These notes report only estimates from a machine-learned model of what the named methods would give, not calculations or measurements. Some random noise has been added.

Applied to the C_O substitutional defect in the first coordination shell of the Cu-on-Si substitution in Si2N2O, surrogate HSE06 gives the binding energy (cost of moving the two defects far apart, all species neutral) as 2.0 eV.
For an interface holding S impurities at 9.1e14 cm⁻² between Ni(111) and ZrO2(111) (baddeleyite structure) (remark: not checked against measurements), surrogate r2SCAN gives the work of separation as 0.05 J/m2.
With exchange and correlation described by surrogate HSE06, the association energy (energy released on pairing, with all species neutral) for interstitial Hf next to interstitial Mn in HfO2 (Pca21) is 0.9 eV.
The surrogate HSE06 prediction for the association energy (energy released on pairing, with all species neutral) of a defect pair in θ-Al2O3 with the Co_Al substitutional defect next to an empty Al lattice site is about 0.88 eV.
